These calculated values have been blurred a little, so none is exact.

Based on approximate r2SCAN+rVV10, the work of separation (WoS) for I4/mcm TiSb2(112) on Pnnm CrB4(001) is estimated at about 2.5 J m⁻².
Method: approximate r2SCAN+rVV10; property: interfacial cleavage energy; structure: In(101)/SrMoO$_{4}$(001) (remark: this method failed a lab check: a work of adhesion's change between two substrates); value: about 0.43 J m⁻².
For a system consisting of YTe$_{3}$ (2L) (remark: this method failed a lab check: work of separation), the approximate r2SCAN+rVV10 reversible work of separation per unit interface area is about 0.11 J m⁻².
In the approximate r2SCAN+rVV10 description of PbTe(111) with a Ge$_{4}$As$_{2}$Te$_{7}$(0001) overlayer, the work of separation (WoS) is about 0.38 J m⁻².
[approximate r2SCAN+rVV10] The work of separation (WoS) for Na$_{3}$AgO$_{2}$(001) with a PdS$_{2}$(001) overlayer is 0.56 J m⁻².
System: AlNbO$_{4}$(20$\bar{1}$) with a GeSe(001) overlayer; functional: approximate r2SCAN+rVV10; work of separation (WoS): 0.10 J m⁻².
The approximate r2SCAN+rVV10 result for the work of separation (WoS) of rhombohedral Ga$_{2}$O$_{3}$(0001) with a Mg$_{4}$Ta$_{2}$O$_{9}$(0001) overlayer is about 2.8 J m⁻².
